ML-r2SCAN+U predicts that SrLaMnNbO6 [Pc] has an elastic constant C13 of 111 GPa. ML-DFT (r2SCAN) predicts that Hf7ScAs8Se8 [P4/mnc] has an elastic constant C13 of 54 GPa. ML-DFT (r2SCAN) predicts that Hf12GaSiBi4 [P3m1] has an elastic constant C13 of 69 GPa. ML-DFT (r2SCAN) gives Sn6SbTe3As2 [P63/m] an elastic constant C13 of 30 GPa. ML-DFT (r2SCAN) gives V4FeGa [C2/m] an elastic constant C13 of 76 GPa. ML-DFT (r2SCAN) gives Sc5Ti8Al5Ni4 [P-1] an elastic constant C13 of 65 GPa. ML-DFT (r2SCAN) predicts that NbPd4Zn5 [P4/mmm] has an elastic constant C13 of 145 GPa. ML-r2SCAN+rVV10 gives HfTeO4 [P2/m] an elastic constant C13 of 42 GPa. ML-DFT (r2SCAN) gives Mg6Au [Cmcm] an elastic constant C13 of 34 GPa. ML-r2SCAN+rVV10 and r2SCAN gives Tl2ZnI4 [P21] an elastic constant C13 of 11 GPa. ML-DFT (r2SCAN) predicts that Sr3YSn12 [P4/mmm] has an elastic constant C13 of 34 GPa. ML-DFT (r2SCAN) gives Y9Al11Co4Ni3Ge10 [I-4m2] an elastic constant C13 of 54 GPa. ML-DFT (r2SCAN) gives ScTiAg [Pnma] an elastic constant C13 of 66 GPa. ML-DFT (r2SCAN) gives SrNi2Ga3 [Cmcm] an elastic constant C13 of 52 GPa. ML-DFT (r2SCAN) gives Sc6As2Si3Te [C2/m] an elastic constant C13 of 55 GPa. ML-DFT (r2SCAN) predicts that AgGaTeO6 [C2/c] has an elastic constant C13 of 59 GPa.